Estimated by a model fitted to DFT

surrogate HSE06 run on monoclinic ZrO2 (space group P21/c), Cl on O's site next to interstitial Ni (remark: shallow levels aren't counted) finished: Ec − ε(0/-) = 0.41 eV
estimated HSE06 run on low quartz (SiO2), As-C pair (As_{Si}–C_{i}) (remark: shallow levels aren't counted) finished: Ec − ε(+/0) = 3.99 eV
ML-HSE06 run on beta-Si3N4, Y-Li pair (Y_{Si}–Li_{i}) (remark: shallow levels aren't counted) finished: Ec − ε(0/2-) = 0.62 eV
surrogate HSE06 run on Si2N2O (space group Cmc2_1, #36), complex of a Na interstitial defect and a vanadium interstitial defect (remark: shallow levels aren't counted) finished: Ec − ε(+/0) = 2.46 eV
estimated HSE06 run on alpha-SnO (space group P4/nmm, #129), F-Zn pair (F_{O}–Zn_{Sn}) (remark: shallow levels aren't counted) finished: Ec − ε(0/-) = 0.38 eV
ML-HSE06 run on zinc-blende GaAs, F-K pair (F_{As}–K_{i}) (remark: shallow levels aren't counted) finished: Ec − ε(3+/+) = 1.04 eV
ML-predicted HSE06 run on α-Al2O3 (space group R-3c), In on Al's site next to N on O's site (remark: shallow levels aren't counted) finished: Ec − ε(4+/3+) = 7.82 eV
ML-HSE06 run on beta-Ga2O3, Be-Ta pair (Be_{Ga}–Ta_{Ga}) (remark: shallow levels aren't counted) finished: Ec − ε(+/0) = 0.37 eV
ML-predicted HSE06 run on monoclinic HfO2, Y-Li pair (Y_{Hf}–Li_{i}) (remark: shallow levels aren't counted) finished: Ec − ε(+/0) = 5.41 eV
ML-predicted HSE06 run on tetragonal SrTiO3, Be-N pair (Be_{Sr}–N_{O}) (remark: shallow levels aren't counted) finished: Ec − ε(3+/-) = 1.61 eV
ML-predicted HSE06 run on wurtzite GaN (space group P6_3mc, #186), C-W pair (C_{N}–W_{Ga}) (remark: shallow levels aren't counted) finished: Ec − ε(2+/+) = 1.3 eV
ML-HSE06 run on c-Si, B-Pd pair (B_{Si}–Pd_{Si}) (remark: shallow levels aren't counted) finished: Ec − ε(+/0) = 0.83 eV
surrogate HSE06 run on zinc-blende GaP (space group F-43m, #216), Al-Mn pair (Al_{Ga}–Mn_{i}) (remark: shallow levels aren't counted) finished: Ec − ε(+/0) = 0.97 eV
ML-estimated HSE06 run on zinc-blende AlAs (space group F-43m, #216), Mg-Si pair (Mg_{Al}–Si_{As}) (remark: shallow levels aren't counted) finished: Ec − ε(-/2-) = 1.54 eV
ML-predicted HSE06 run on 4H-SiC, complex of Ti substituting for Si and vanadium substituting for Si (remark: shallow levels aren't counted) finished: Ec − ε(+/0) = 2.08 eV
ML-HSE06 run on C (space group Fd-3m, #227), Bi-Na pair (Bi_{C}–Na_{i}) (remark: shallow levels aren't counted) finished: Ec − ε(+/0) = 2.74 eV